SnGaZnZr10S12 (Imma, orthorhombic) was studied in ML-r²SCAN, where its free-carrier plasma frequency equals 2.6 eV.

AuNiV3Ta3Hf2 (Pm, monoclinic) was studied in ML-r²SCAN, where its free-carrier plasma frequency equals 2.3 eV.

V5Rh6Ge (Immm) was studied in ML-r²SCAN, where its free-carrier plasma frequency equals 2.3 eV.

ZnCuPdMg3La3 (P-6, hexagonal) was studied in ML-r²SCAN, where its free-carrier plasma frequency equals 3.0 eV.

Rh2IrSr6N (P21/c, monoclinic) was studied in ML-r²SCAN, where its free-carrier plasma frequency equals 2.0 eV.

Al2AuMg3Y3 (P-62m, hexagonal) was studied in ML-r²SCAN, where its free-carrier plasma frequency equals 3.0 eV.

Ti2TaCu9 (P4/mmm) was studied in ML-r²SCAN, where its free-carrier plasma frequency equals 3.5 eV.

Sc4C2SbHF (P63mc) was studied in ML-r²SCAN, where its free-carrier plasma frequency equals 3.4 eV.